Estimates for ideal, clean interfaces

tetragonal Cu2S(101) on a tetragonal CaHBr(001) substrate | surrogate r2SCAN+rVV10 | work of separation: 0.25 J/m²
Fm-3m Ir(110) on I4/mmm Y2BiO2(101) | surrogate r2SCAN+rVV10 | work of separation: 2.62 J/m²
cubic TbAs(100) on a cubic Pb(100) substrate | surrogate r2SCAN+rVV10 | work of separation: 0.68 J/m²
monoclinic Cu6Sn5(100) on a cubic NbO(110) substrate | surrogate r2SCAN+rVV10 | work of separation: 1.98 J/m²
hexagonal Ru7B3(10-10) on a cubic ScNi2(100) substrate | surrogate r2SCAN+rVV10 | work of separation: 4.51 J/m²
Fm-3m ScSb(100) on I4/mcm Ni2B(110) | surrogate r2SCAN+rVV10 | work of separation: 2.62 J/m²
CuZn(110) on top of MgGa2O4(001) | surrogate r2SCAN+rVV10 (remark: this method failed a lab check: a work of adhesion's change between two substrates) | work of separation: 0.65 J/m²
hexagonal BN(0001) on a cubic ScPtSb(110) substrate | surrogate r2SCAN+rVV10 | work of separation: 0.36 J/m²
I-43d Y2C3(110) on F-43m CdS(110) | surrogate r2SCAN+rVV10 (remark: this method failed a lab check: work of separation) | work of separation: 1.86 J/m²
R-3m Y2C(0001) on C2/m MgV2O6(001) | surrogate r2SCAN+rVV10 (remark: this method failed a lab check: work of separation) | work of separation: 2.85 J/m²
tetragonal TiSb2(101) on a tetragonal CuGaSe2(110) substrate | surrogate r2SCAN+rVV10 (remark: this method failed a lab check: work of separation) | work of separation: 1.02 J/m²
cubic AuZn(100) on a trigonal Ho2O2Se(01-11) substrate | surrogate r2SCAN+rVV10 (remark: this method failed a lab check: work of separation) | work of separation: 1.2 J/m²
cubic YRh2(110) on a cubic Cu3Au(110) substrate | surrogate r2SCAN+rVV10 | work of separation: 3.86 J/m²
cubic Co(110) on a tetragonal CuGaTe2(110) substrate | surrogate r2SCAN+rVV10 (remark: this method failed a lab check: work of separation) | work of separation: 2.23 J/m²
tetragonal MoSi2(101) on a monoclinic Cu6Sn5(001) substrate | surrogate r2SCAN+rVV10 | work of separation: 2.37 J/m²
trigonal Ti3O(10-10) on an orthorhombic YAlO3(110) substrate | surrogate r2SCAN+rVV10 (remark: this method failed a lab check: work of separation) | work of separation: 2.36 J/m²